PdF2 (P21/c, no. 14) by ML-DFT-r2SCAN => effective mass of holes 2.7 m0
Sr2PaSb4Se2S8 (Pbam) by ML-r²SCAN+rVV10 => effective mass of holes 20 m0
FrBrF4 (Immm) by ML-DFT-r2SCAN => effective mass of holes 6 m0
SrCaCuF6 (P-31c) by ML-DFT-r2SCAN => effective mass of holes 46 m0
CoSnF7 (P21, no. 4) by ML-r²SCAN+U => effective mass of holes 13 m0
LuAuO3 (P21/m) by ML-DFT-r2SCAN => effective mass of holes 1.7 m0
CsCu5O3 (R-3m) by ML-r²SCAN+U => effective mass of holes 1.8 m0
Tl2MgNpTe4 (P63/mmc, no. 194) by ML-r²SCAN+rVV10 => effective mass of holes 0.5 m0
Na4ThMo4O16 (I41/a) by ML-DFT-r2SCAN => effective mass of holes 14 m0
LiAgBi4Se6Cl2 (R3, no. 146) by ML-r²SCAN+rVV10 => effective mass of holes 0.8 m0
NiGe2H6 (P-3, no. 147) by ML-r²SCAN+U+rVV10 => effective mass of holes 0.7 m0
CaSiN2 (P212121, no. 19) by ML-DFT-r2SCAN => effective mass of holes 1.9 m0
Mg5ZnTe5Se (Pcca, no. 54) by ML-r²SCAN+rVV10 => effective mass of holes 1.0 m0
SnTe4O8(PO4)2 (I-42m, no. 121) by ML-r²SCAN+U => effective mass of holes 3 m0
Mg14MnCrO16 (Pmmm, no. 47) by ML-r²SCAN+U => effective mass of holes 6 m0
Ba2ZnBiSb (Cmc21, no. 36) by ML-r²SCAN+rVV10 => effective mass of holes 0.31 m0
CsK2Fe2PbBr9 (Pnma, no. 62) by ML-r²SCAN+U+rVV10 => effective mass of holes 10 m0
Ge3H3ClN2 (P21/c, no. 14) by ML-r²SCAN+rVV10 => effective mass of holes 1.4 m0
ZnMgS2 (Pnma, no. 62) by ML-r²SCAN, averaged at 300 K, over all directions => ⟨mh*⟩ 1.2 m0
LaMg2S2O10 (R3, no. 146) by ML-DFT-r2SCAN => effective mass of holes 14 m0
C4H3FCl2O2 (P21/c, no. 14) by ML-r²SCAN+rVV10 => effective mass of holes 7 m0
BaZr6O13 (P-1) by ML-DFT-r2SCAN => effective mass of holes 6 m0
Sc16W7O46 (C2/m, no. 12) by ML-r²SCAN+U => effective mass of holes 8 m0
Ba3Sr5Si2BiN7 (I-4) by ML-DFT-r2SCAN => effective mass of holes 1.7 m0